Estimates, from a fitted model

For each compound: ML-estimated thermal conductivity λ [W/(cm K)]; ML-estimated Debye temperature θ_D [K]; ML-estimated temperature of fusion [kelvins]
KPrTi₂O₆: 0.0251 549 1923
NiBiSb: 0.296 214 990
Bi3Rh5O12: 0.0434 339 1504
Re₃K₄Br: 0.083 139 978
K₃Zn₂Cl₇ (I4/mmm): 0.0102 219 668
AgSbO₂: 0.0134 208 944
Li₅Y₂F₁₁: 0.0279 474 1058
K₃TaSe₄: 0.0090 143 1064
Mg₂Ge₀.₅Si₀.₅: 0.0409 521 1338
Ba₄GdBi₃O₁₀: 0.0093 254 1560
Er₃GaFeS₇ (P6₃): 0.0129 284 1593
RbGaSe₂ (C2/c): 0.0143 169 1068
ZrAg2TeO6: 0.0217 406 1508
LiAl₀.₂Lu₀.₈F₄: 0.0310 370 1089
Au₃SiP₇ (P2₁/m): 0.0383 309 1157
K₅La₃Mn₆Ag₂O₂₀: 0.0183 437 1555
Cd₂Ge (Fm3̄m): 0.176 230 719
Ga₅Cl₉: 0.0184 157 453
YbMg2Zn2 (P-3m1): 0.431 260 900
Er₂Sc₂Lu₂Ir₆O₂₁: 0.0307 371 1855
Cu₀.₅₅Ag₀.₄Ga₀.₉₆In₀.₀₄Se₂ (I4̄2d): 0.0144 230 1186
TiFe₀.₆₆₅Co₀.₁₅Ir₀.₃₅Sb: 0.068 336 1570
Ba₂SmInS₅: 0.0091 250 1585
Fe2CuS4: 0.0392 341 1182